Estimated by a model fitted to DFT

formula; method; remark; work of separation [J/m²]
titanium(10-10) deposited on calcium zirconate (010); surrogate r²SCAN+rVV10; this method failed a lab check: work of separation; 2.5
I-42m NiSi3P4(100) on Pna21 CdP2(100); surrogate r²SCAN+rVV10; -; 0.8
barium zirconate (110) deposited on beryllium telluride (110); surrogate r²SCAN+rVV10; -; 1.6
actinium oxybromide (001) deposited on germanium(110); surrogate r²SCAN+rVV10; -; 0.2
film of gallium(010) on potassium bromide (110) (rock salt type); surrogate r²SCAN+rVV10; this method failed a lab check: a work of adhesion's change between two substrates; 0.4
Cu3Au(110) deposited on tin(110); surrogate r²SCAN+rVV10; -; 2.1
nickel arsenide (10-10) deposited on aluminum arsenide (110); surrogate r²SCAN+rVV10; this method failed a lab check: work of separation; 0.9
Pm-3m VIr3(110) on F-43m ZnS(110); surrogate r²SCAN+rVV10; this method failed a lab check: work of separation; 2.4
PtCoO2(0001) deposited on copper(110); surrogate r²SCAN+rVV10; -; 4.8
Ba2NF(10-14) deposited on lead fluorobromide (001); surrogate r²SCAN+rVV10; -; 0.4
Pnma TiB(001) on Cmc21 WP2(021); surrogate r²SCAN+rVV10; -; 3.6
strontium orthotitanate (001) deposited on strontium manganite (100); surrogate r²SCAN+rVV10; -; 3
Ba2Nb5O9(001) deposited on indium nitride (11-20); surrogate r²SCAN+rVV10; this method failed a lab check: work of separation; 2
Pm-3n V3Sb(100) on I4mm Pb2ZrTiO6(100) [perovskite (110)]; surrogate r²SCAN+rVV10; this method failed a lab check: work of separation; 2.5
trichromium silicide (110) deposited on diyttrium carbide (10-14); surrogate r²SCAN+rVV10; -; 3.7
hafnium disilicide (021) deposited on FeAl6(001); surrogate r²SCAN+rVV10; -; 2.5
P63/mmc Dy(0001) on Fm-3m K2SiF6(111); surrogate r²SCAN+rVV10; this method failed a lab check: work of separation; 0.5
Im-3m W(100) on P63/mmc AuSn(10-11); surrogate r²SCAN+rVV10; -; 3.8
Cr(110) on B-ended TiB2(0001) (aluminium diboride structure); surrogate r²SCAN+rVV10; this method has passed no lab check, and failed one on pairs that react; 5.5
Zr3O(10-11) deposited on zinc aluminum selenide (100); surrogate r²SCAN+rVV10; this method failed a lab check: work of separation; 1.8
SrMg(110) deposited on HoTl(110); surrogate r²SCAN+rVV10; -; 1.5
zirconium silicon sulfide (001) deposited on discandium carbide (01-11); surrogate r²SCAN+rVV10; -; 1.5
niobium tetratelluride (110) deposited on calcium fluoride (110); surrogate r²SCAN+rVV10; this method failed a lab check: work of separation; 0.2
P21/m HfTe3(001) on P63/mmc MnAs(10-10); surrogate r²SCAN+rVV10; -; 0.6
I4/mmm NbPd3(112) on R-3 MgTiO3(01-12); surrogate r²SCAN+rVV10; this method failed a lab check: work of separation; 2.3
SrSn(010) deposited on SrAu2O4(110); surrogate r²SCAN+rVV10; this method failed a lab check: work of separation; 3.7
cadmium diphosphide (100) deposited on BiGaO3(001); surrogate r²SCAN+rVV10; -; 0.9
Pm-3m FeNi3(110) on P42/mnm MoO2(101); surrogate r²SCAN+rVV10; -; 2.6
Ni5Ge3(100) deposited on lutetium orthovanadate (100); surrogate r²SCAN+rVV10; this method failed a lab check: work of separation; 1.1
osmium(10-10) deposited on vanadium monoboride (010); surrogate r²SCAN+rVV10; -; 6
titanium diboride (0001) deposited on nickel monoboride (111); surrogate r²SCAN+rVV10; -; 5.4
niobium ditelluride (20-1) deposited on cobalt monogermanide (001); surrogate r²SCAN+rVV10; -; 1.4